{"formula": "Sb3TeWAuS6", "sg": "Imm2", "case": "calculated at 300 K", "xc": "ML-r2SCAN+rVV10", "lattice thermal conductivity κ_pure of isotopically pure material [W m⁻¹ K⁻¹]": 0.94}
{"formula": "Cu2In2SeS3", "sg": "C2", "case": "N replacing S", "xc": "ML-r2SCAN with HSE06 band edges", "remark": "further charges may be stable", "E(0/−) - E_VBM [eV]": 0.20}
{"formula": "amorphous Ge80Se10Zn10 oxide", "xc": "ML-r2SCAN with HSE06's shift", "remark": "a learned potential made the glass; this method failed a lab check", "predicted Tauc gap energy ET [eV]": 4.48}
{"formula": "SrTiO3(110) deposited on monoclinic Ga2O3(100)", "xc": "ML-r2SCAN+rVV10 with HSE06 band edges", "valence band lineup (SrTiO3 measured from Ga2O3) [eV]": 0.03}
{"formula": "diamond(111)–TiNi2Ga interface", "xc": "ML-r2SCAN with HSE06 band edges", "remark": "this method failed a lab check", "barrier height ΦBn [eV]": 4.07}
{"formula": "amorphous Ga0.8Be0.2O1.4 on InAs", "xc": "ML-r2SCAN with hybrid band edges", "remark": "a learned potential made the glass; this method failed a lab check", "conduction band lineup (Ga0.8Be0.2O1.4 measured from InAs) [eV]": 1.66}
{"formula": "monolayer BiOBr on Hf(10-10)", "xc": "ML-r2SCAN+rVV10", "unrelaxed work of separation W_sep [J m-2]": 1.06}
{"formula": "Rb2SrPbBr6", "sg": "P21/c", "xc": "ML-HSE", "predicted band gap [eV]": 4.75}
{"formula": "InxAl1−xN (x = 0.125)/In0.1875Al0.375Ga0.4375N on GaN(10−10)", "xc": "ML-HSE06 + SOC", "remark": "this method failed a lab check", "conduction band lineup (In0.1875Al0.375Ga0.4375N measured from In0.125Al0.875N) [eV]": -0.63}
{"formula": "Mg2CdZn2Se5", "sg": "I-4m2", "case": "(001) face, from the bulk band edges", "xc": "ML-HSE", "ionization energy [eV]": 6.21}
{"formula": "CaYZn", "sg": "I4mm", "xc": "ML-r²SCAN", "bulk modulus [GPa]": 37.0}
{"formula": "YTi3Al8", "sg": "R3m", "xc": "ML-r²SCAN", "ΔHf [eV atom⁻¹]": -0.44}
{"formula": "Si(100)–Sc5Si3 interface, with interfacial Al", "xc": "ML-r2SCAN with HSE06 band edges", "remark": "this method failed a lab check", "barrier height ΦBn [eV]": 0.20}
{"formula": "Hf2Ni2Ag", "sg": "I4/mmm", "xc": "ML-GGA-PBEsol", "resistivity ρ at 300 K [μΩ·cm]": 17.1}
{"formula": "Cu2NiSn3S8", "sg": "R-3m", "case": "(10-11) face, from the bulk band edges", "xc": "ML-HSE", "ionization energy [eV]": 6.01}
{"formula": "SrCN2(01-12) deposited on orthorhombic BaTiO3(100)", "xc": "ML-r2SCAN+rVV10 with HSE06 band edges", "valence band lineup (SrCN2 measured from BaTiO3) [eV]": 1.07}
{"formula": "Y2TiO5", "sg": "Pnma", "case": "H at an interstitial site", "xc": "an ML model of the study of a defect (r2SCAN, against HSE06's band edges)", "remark": "further charges may be stable", "defect formation energy at mid-gap under the most favorable growth conditions [eV]": 0.64}
{"formula": "monolayer GaTe on Ir(110)", "xc": "ML-r2SCAN+rVV10 with HSE06 band edges", "remark": "this method failed a lab check", "barrier height ΦBn [eV]": 0.85}
{"formula": "Zr2SiAs3", "sg": "P4/mmm", "xc": "ML-r²SCAN", "predicted band gap [eV]": 0.00}
{"formula": "C14H9ClBr4O2", "sg": "P21", "xc": "ML-r2SCAN+rVV10", "mh [mₑ]": 7.6}
{"formula": "NpCO3", "sg": "R-3c", "xc": "ML-r2SCAN+U", "remark": "without LO-TO splitting", "highest Γ-point phonon frequency [1/cm]": 1449}
{"formula": "amorphous WTiBiOx (W:Ti:Bi = 40:39:21)", "xc": "ML-r²SCAN", "remark": "a learned potential made the glass", "static relative permittivity": 19.9}
{"formula": "Hg3PCl3", "sg": "P-3m1", "xc": "ML-r2SCAN+rVV10", "bulk modulus [GPa]": 32.2}
{"formula": "SrHfO3/BaSnO3 on LSAT(001)", "xc": "an ML model of a dielectric-dependent hybrid + SOC", "remark": "this method failed a lab check", "valence band lineup (SrHfO3 measured from BaSnO3) [eV]": 0.32}